{"compound": "orthorhombic Sc₃Ge₂", "space_group": "Pnma, No. 62", "method": "ML-r2SCAN", "D_calc [g/cm^3]": 4.6}
{"compound": "monoclinic C₅H₄Br₂CuN", "space_group": "P2₁/c, No. 14", "method": "ML-r²SCAN+rVV10", "D_calc [g/cm^3]": 2.9}
{"compound": "ScTa3In2O5", "space_group": "P-6m2", "method": "ML-r2SCAN", "D_calc [g/cm^3]": 10}
{"compound": "triclinic Zn₃Fe₇Si₂", "space_group": "P1, No. 1", "method": "ML-r2SCAN", "D_calc [g/cm^3]": 7.1}
{"compound": "monoclinic NbOBr₂Cl", "space_group": "C2, No. 5", "method": "ML-r²SCAN+rVV10", "D_calc [g/cm^3]": 4.0}
{"compound": "rhombohedral Na₂LaAtO₆", "space_group": "R3̄, No. 148", "method": "ML-r2SCAN", "D_calc [g/cm^3]": 5.6}
{"compound": "hexagonal CuPaCl₄", "space_group": "P6₃/mmc, No. 194", "method": "ML-r²SCAN+rVV10", "D_calc [g/cm^3]": 4.7}
{"compound": "triclinic C₂₀H₂₄N₂O₁₄Rb₂", "space_group": "P1̄, No. 2", "method": "ML-r²SCAN+rVV10", "D_calc [g/cm^3]": 1.9}
{"compound": "tetragonal Ba₂CoZn₃In₄", "space_group": "P4̄m2, No. 115", "method": "ML-r2SCAN", "D_calc [g/cm^3]": 6.5}
{"compound": "rhombohedral Hf₂ZrN₂", "space_group": "R3̄m, No. 166", "method": "ML-r²SCAN+rVV10", "D_calc [g/cm^3]": 11}
{"compound": "tetragonal TiAl₂MoO₆", "space_group": "P4̄2m, No. 111", "method": "ML-r2SCAN", "D_calc [g/cm^3]": 4.8}
{"compound": "YNbIrSi2", "space_group": "I-4m2", "method": "ML-r2SCAN", "D_calc [g/cm^3]": 8.1}
{"compound": "orthorhombic SrLaCuS₃", "space_group": "Pnma, No. 62", "method": "ML-r2SCAN", "D_calc [g/cm^3]": 4.7}
{"compound": "trigonal Nb₄Ga₂CN", "space_group": "P3̄m1, No. 164", "method": "ML-LDA", "D_calc [g/cm^3]": 8.2}
{"compound": "cubic SiZr₃BN₃", "space_group": "Pm3̄m, No. 221", "method": "ML-r2SCAN", "D_calc [g/cm^3]": 6.0}
{"compound": "tetragonal Y₂In₂PdAu", "space_group": "P4̄, No. 81", "method": "ML-r2SCAN", "D_calc [g/cm^3]": 8.4}